junction between β-Al0.25In0.25Ga1.5O3 and β-AlInxGa1−xO3 (x = 0.25), (−201) orientation, at the in-plane lattice constant of β-Al1.5In0.25Ga0.25O3 by an ML model of a dielectric-dependent hybrid+SOC (remark: this method failed a lab check) -> hole barrier from the first layer into the second 0.18 eV
rhombohedral Sb2TeSe2(0001)/orthorhombic LaBO3(011) by ML-r2SCAN+rVV10 (remark: this method failed a lab check) -> work of separation 0.32 J/m²
orthorhombic LiB2C5N (space group No. 38) by ML-DFT (r2SCAN) (remark: without LO-TO splitting) -> highest zone-center phonon 1569 cm⁻¹
trigonal Sm3Zn10Si3Pd15Pt2 (space group No. 164) by ML-DFT (r2SCAN) -> shear modulus 43.0 GPa
orthorhombic BiSbSe2 (space group No. 60), antimony monovacancy by ML-r2SCAN+rVV10 with HSE06 band edges (remark: further charges may be stable) -> transition level above valence band (0/-1) 0.18 eV
Ca2Y2Zn7Si6 (space group Im-3m) by ML-DFT (r2SCAN) -> bulk modulus 80 GPa
hexagonal VTcC (space group No. 186) by ML-DFT (r2SCAN) -> bulk modulus 302 GPa
tetragonal Mo2PtSi (space group No. 127), (201) surface plane by ML-RPBE -> adsorption energy of H by RPBE -0.63 eV
interface between largely disordered TiTl and a-ZrO2, with 7 interfacial O atoms per nm² by ML-DFT (r2SCAN) (remark: a learned potential made the glass) -> unrelaxed work of separation 3.64 J/m²
tetragonal Ba4As2Te (space group No. 139), (001) surface plane, from the bulk band edges by ML-hybrid DFT (HSE06) -> ionization energy 3.39 eV
amorphous Si20Ga7S73 by ML-r2SCAN+D3 (remark: a learned potential made the glass) -> formation energy -0.45 eV/atom
amorphous Fe–Co–Hf (57 at.% Fe, 23 at.% Co and 20 at.% Hf) by ML-DFT (r2SCAN) (remark: a learned potential made the glass) -> formation energy -0.01 eV/atom
tetragonal ordered Cs0.5Rb0.5YbBi (space group No. 99) by ML-r2SCAN+rVV10 -> predicted band gap 0.10 eV
junction between PbHfO3 and SrxCa1−xZrO3 (x = 0.5), (001) orientation, at the in-plane lattice constant of LaInO3 by an ML model of a dielectric-dependent hybrid+SOC (remark: this method failed a lab check) -> electron barrier from the first layer into the second 1.31 eV
cubic Sr2NiRuO6 (space group No. 225) by ML-r2SCAN+U -> shear modulus 72 GPa
amorphous P–Se (7 at.% P and 93 at.% Se) by ML-r2SCAN with HSE06's shift (remark: a learned potential made the glass; this method failed a lab check) -> predicted Tauc gap 1.48 eV